Estimates for ideal, clean interfaces

## Fm-3m ZrB12(110) on P4/mmm TaRu(110)
ML-r2SCAN+rVV10 results
work of separation W_sep: 4.71 J/m²